Estimates, from a fitted model

# ML-estimated Debye temperature [K]; ML-estimated thermal conductivity [W/(m K)]; ML-estimated formation enthalpy [eV/at.]
La2In12Ni, 200, 22.9, -0.34
CaZn, 263, 68, -0.24
Ca2.65K0.7Pr0.66Bi3, 173, 0.99, -0.94
La0.95Er0.05Cu0.4Te2, 211, 0.85, -1.37
Lu(AlOs)2, 293, 18.8, -0.51
Pd0.34Zn0.66, 298, 84, -0.46
Cu5Si2Pt5, 283, 34.3, -0.37
SmIn2Ni, 255, 17.4, -0.53
CaNi3C, 297, 14.8, -0.21
Tm0.5La0.5MnSi, 330, 2.62, -0.63
Sn1.52Sb0.48Pt, 216, 20.1, -0.53
ScSiMo, 431, 10.6, -0.69
Nb0.21Mo0.79B2, 746, 46.4, -0.47
Ti0.94V0.06, 362, 14.3, 0.00
I4/mmm SHg2Ga2, 141, 8.1, -0.23
Y3Pd10Pt2, 281, 37.6, -0.70
Br3CuNd, 165, 0.52, -1.65
LuPd2Ge, 237, 9.9, -0.93
tetragonal Ca2Re2O7 (#98), 480, 4.14, -2.37
Sc4Al6Pt7, 292, 27.2, -1.17
hexagonal CeGa2Ir3 (#191), 311, 13.9, -0.70
Pm-3m CaCd, 236, 70, -0.35
Mn6Sn6P, 301, 6.4, -0.14
MgNiS2, 407, 4.63, -1.01
Cr1.82Fe0.18GeO, 435, 2.80, -0.94
Nd3Mn4Ge4, 312, 2.64, -0.64
BaLaCoO4, 360, 2.18, -2.73
TmFeS3, 294, 1.75, -1.44
Co0.2Ni0.8Te1.88, 221, 14.6, -0.22
RbPPbSe4, 140, 0.55, -0.60
Ga3Ag, 236, 40.9, -0.03
Ho2Ni2Cd, 243, 23.0, -0.45